monoclinic Sc₂Ta₃Al₃C₈(100) slab (Pc)
functional: ML-DFT (r2SCAN)
ΔE_H* (r2SCAN): -1.10 eV

Fe4MgO9 (P2/c), (21-1) surface
functional: an ML model of the study of adsorption in HSE06+D4 (starting from r2SCAN's structures)
E_ads(H) from HSE06+D4: -2.26 eV

SrLaCoCuGe2N2 (Pmm2), (111) surface
functional: ML-RPBE
N adsorption energy (RPBE): 0.47 eV

tetragonal Al₄Sb₃As(102) slab (I4̄2m)
functional: an ML model of the study of adsorption in HSE06 (starting from r2SCAN+rVV10's structures)
ΔE_O* (HSE06): -0.03 eV

tetragonal Mg₂ZnCrN₄(001) slab (I4̄2m)
functional: an ML model of the study of adsorption in HSE06+D4 (starting from r2SCAN+rVV10's structures)
E_ads(O) from HSE06+D4: 1.20 eV

orthorhombic Ti₅FRh₆(123) slab (Immm)
functional: ML-RPBE
O adsorption energy (RPBE): -1.90 eV

tetragonal MgNi₄Zn₅(001) slab (P4/mmm)
functional: an ML model of the study of adsorption in HSE06 (starting from r2SCAN's structures)
adsorption energy E_ads of CO calculated with the HSE06 hybrid functional: -0.72 eV

Pd8SbBi2 (C2/m), (100) surface
functional: ML-RPBE
S adsorption energy (RPBE): -0.53 eV